| Formula | Space group | Case | Theory | Remark | Result |
|---|---|---|---|---|---|
| triclinic RbZn₂FrP₂O₈(101) | P1̄, #2 | - | ML-r²SCAN | - | surface energy per unit area 0.39 J m⁻² |
| CuSnPS | Pca21 | - | ML-r²SCANh | - | ε∞ 10.8 |
| Sc₅Si₃ on a Si (111) substrate, with C segregated at the interface | - | - | ML-r²SCAN with HSE06 band edges | this method failed a lab check | n-type Schottky barrier height 0.25 eV |
| amorphous Pt52Pb48 oxynitride with 49% N | - | - | ML-r²SCAN+rVV10 | a learned potential made the glass | formation energy per atom -0.73 eV per atom |
| amorphous tantalum titanium silicon zinc oxide (Ti/(Ta+Ti+Si+Zn) = 0.18, Zn/(Ta+Ti+Si+Zn) = 0.07, Si/(Ta+Ti+Si+Zn) = 0.06) | - | - | ML-r²SCAN+rVV10 | a learned potential made the glass | ρ 6.67 g/cc |
| tetragonal Ga₄Zn₃RhSr₂ | P4̄m2, #115 | - | ML-r²SCAN | - | Drude plasma energy ħΩ_p 4.87 eV |
| amorphous phosphorus tellurium oxide (Te/(P+Te) = 0.45) | - | - | ML-r²SCAN+rVV10 | a learned potential made the glass | modulus of elasticity 51.7 GPa |
| IrSi on a c-BN (001) substrate | - | - | ML-r²SCAN with HSE06 band edges | this method failed a lab check | n-type Schottky barrier height 3.28 eV |
| amorphous TmSmO3 on 4H-SiC | - | - | ML-r²SCAN with hybrid band edges | a learned potential made the glass; this method failed a lab check; 4f levels left out | electron barrier from 4H-SiC into TmSmO₃ -0.16 eV |
| orthorhombic PdPTe | Pbcn, #60 | - | ML-r²SCAN+rVV10 | - | E_form -0.29 eV per atom |
| Y4BSe3 | R-3m | (01-12) surface | ML-r²SCAN | - | surface energy per unit area 0.78 J m⁻² |
| amorphous As-S-Ge (30 at.% S and 24 at.% Ge, balance As) | - | - | ML-r²SCAN+D3 | a learned potential made the glass | formation energy per atom -0.03 eV per atom |